Estimates, from a fitted model

For each compound: ML-estimated Debye temperature [K]; ML-estimated modulus of elasticity [GPa]; ML-estimated hardness H [GPa]; ML-estimated highest optical mode frequency [cm⁻¹]
NdAl2Co2 (space group I4/mmm), 373 144 5.1 362
NaFe0.02F0.98, 484 71 0.69 266
TiYNi11, 411 209 5.3 332
In2CoCu, 286 129 4.89 238
CePdSb2 (space group Cmcm), 224 94 3.10 178
HfGdTe (space group F-43m), 195 90 3.02 168
CeInAg, 192 72 2.74 154
As7Ta3, 400 237 7.6 295